Values estimated by a neural network for materials that may not exist (not calculations)

We ran ML-HSE06 + SOC on the interface of In0.0625Al0.9375As with Al0.9375Ga0.0625As grown on Ge(001) (remark: this method failed a lab check) and found that its electron barrier from the first layer into the second is 0.0 eV.
When the interface of InAs0.9375Sb0.0625 with Al0.625Ga0.375As grown on InAs0.5P0.5(001) is calculated with ML-HSE06 + SOC (remark: this method failed a lab check), the electron barrier from the first layer into the second is 0.9 eV.
When the interface of Al0.3125Ga0.6875Sb with AlSb grown on AlSb(001) is calculated with ML-HSE06 + SOC (remark: this method failed a lab check), the electron barrier from the first layer into the second is 0.3 eV.
When the interface of Co with Cd0.125Mg0.875Se grown on In0.5Al0.5As(001) is calculated with ML-HSE06 + SOC (remark: this method failed a lab check), the electron barrier from the first layer into the second is 0.5 eV.
When In0.6875Ga0.3125As/Si0.5625Ge0.3125Sn0.125 on CdS(001) is calculated with ML-HSE06 + SOC (remark: this method failed a lab check), the electron barrier from the first layer into the second is 0.3 eV.
When the interface of In0.4375Ga0.5625As0.375Sb0.625 with In0.75Ga0.25As0.8125P0.1875 grown on In0.625Al0.375As(001) is calculated with ML-HSE06 + SOC (remark: this method failed a lab check), the electron barrier from the first layer into the second is -0.4 eV.
We ran ML-HSE06 + SOC on the interface of In0.4375Ga0.5625P with In0.75Ga0.25As grown on GaAs(001) (remark: this method failed a lab check) and found that its electron barrier from the first layer into the second is -0.7 eV.
When the interface of In0.5Al0.125Ga0.375P with ZnSe grown on GaAs(001) is calculated with ML-HSE06 + SOC (remark: this method failed a lab check), the electron barrier from the first layer into the second is -0.1 eV.
When the interface of Al0.25Ga0.75N with In0.25Al0.5Ga0.25N grown on GaN(0001) is calculated with ML-HSE06 + SOC (remark: this method failed a lab check), the electron barrier from the first layer into the second is -0.4 eV.
We ran ML-HSE06 + SOC on Al0.25In0.75As/ZnSe0.875Te0.125 on Ge(110) (remark: this method failed a lab check) and found that its electron barrier from the first layer into the second is 0.4 eV.
We ran ML-HSE06 + SOC on In0.75Al0.25P/In0.6875Al0.3125As on InP(001) (remark: this method failed a lab check) and found that its electron barrier from the first layer into the second is -0.4 eV.
We ran ML-HSE06 + SOC on In0.25Ga0.75Sb/In0.3125Al0.6875As on In0.25Ga0.75As(001) (remark: this method failed a lab check) and found that its electron barrier from the first layer into the second is 0.2 eV.